A fitted model's guesses for known or invented materials (not simulated directly)

We ran ML-r2SCAN on HfNi2Cu4Ga6 (Immm, No. 71) and found that its plasma frequency ω_p is 4.6 eV.

We ran ML-r2SCAN on Sr2Ir4GeSb3 (Pm-3m, No. 221) and found that its plasma frequency ω_p is 3.7 eV.

When La4Y12Be3InSi2 (P63mc) is calculated with ML-r2SCAN, the plasma frequency ω_p is 1.2 eV.

When ScTi14FeC15H (I-4m2) is calculated with ML-r2SCAN, the plasma frequency ω_p is 2.9 eV.

When SeMn4Zn4 (Amm2, No. 38) is calculated with ML-r2SCAN, the plasma frequency ω_p is 2.7 eV.

We ran ML-r2SCAN+rVV10 on VW2Se4S2 (R3m, No. 160) and found that its plasma frequency ω_p is 0.8 eV.

When CoNi3Sn8N12 (Cmc21, No. 36) is calculated with ML-r2SCAN, the intraband plasma energy at the r2SCAN level is 0.9 eV.

When VCrBBi (P-3m1, No. 164) is calculated with ML-r2SCAN, the plasma frequency ω_p is 3.4 eV.

We ran ML-r2SCAN on Ru2ZrIn (Fm-3m, No. 225) and found that its plasma frequency ω_p is 4.3 eV.

We ran ML-r2SCAN on Sc8CuAg6Sn (P-6m2, No. 187) and found that its plasma frequency ω_p is 2.9 eV.

When SrPt4Ba2 (P42/mnm, No. 136) is calculated with ML-r2SCAN, the plasma frequency ω_p is 2.5 eV.

When SrGeZnSn2 (I-4m2, No. 119) is calculated with ML-r2SCAN, the plasma frequency ω_p is 4.0 eV.

We ran ML-r2SCAN on AgAu4Zn (C2/m, No. 12) and found that its plasma frequency ω_p is 8.0 eV.

We ran ML-r2SCAN, from the Fermi surface on NaCu3Ag9Sb5 (I-43m) and found that its average plasma frequency is 3.1 eV.

When SiBiSb (P3m1) is calculated with ML-r2SCAN+rVV10, the plasma frequency ω_p is 6.7 eV.

When Hf3Zr11Sc4Re18W6 (I4/mmm) is calculated with ML-r2SCAN, the plasma frequency ω_p is 3.2 eV.

When SrZnCoSi65 (C2/m, No. 12) is calculated with ML-r2SCAN, the plasma frequency ω_p is 1.2 eV.

We ran ML-r2SCAN on Hf12Ti3Pd10Rh5 (Pm, No. 6) and found that its plasma frequency ω_p is 2.3 eV.

We ran ML-r2SCAN on Ni2AuAlSe4 (I-42m, No. 121) and found that its plasma frequency ω_p is 1.5 eV.

When ScZnNiHIr2 (Cmmm, No. 65) is calculated with ML-r2SCAN, the plasma frequency ω_p is 4.2 eV.

When HoAuNiY2 (I-4m2, No. 119) is calculated with ML-r2SCAN, the plasma frequency ω_p is 3.5 eV.

When Ti2Ir3Si5 (Ibam) is calculated with ML-r2SCAN, the plasma frequency ω_p is 2.1 eV.

We ran ML-r2SCAN on KCuPaS4 (P21/m, No. 11) and found that its plasma frequency ω_p is 2.7 eV.

When Mg3Zr2 (R-3m) is calculated with ML-r2SCAN, the plasma frequency ω_p is 3.6 eV.

We ran ML-r2SCAN on Ti6CoAl2 (P-62m, No. 189) and found that its plasma frequency ω_p is 2.5 eV.

When Ta8Nb12Si6P9N5 (Pmmm, No. 47) is calculated with ML-r2SCAN+rVV10, the plasma frequency ω_p is 3.5 eV.

We ran ML-r2SCAN on Ba9SrMgSn3 (P3c1, No. 158) and found that its plasma frequency ω_p is 0.9 eV.

When Sr3Li6Cu3Sn4 (Imm2, No. 44) is calculated with ML-r2SCAN, the plasma frequency ω_p is 3.1 eV.

We ran ML-r2SCAN on Mn2FeCr (F-43m, No. 216) and found that its plasma frequency ω_p is 3.2 eV.

When AlZnPd (P63/mmc, No. 194) is calculated with ML-r2SCAN, the plasma frequency ω_p is 7.2 eV.

We ran ML-r2SCAN on TaNb14Zn (P4/mmm, No. 123) and found that its plasma frequency ω_p is 5.9 eV.

We ran ML-r2SCAN on Zr2Ni3CuAl2 (P3m1, No. 156) and found that its plasma frequency ω_p is 3.5 eV.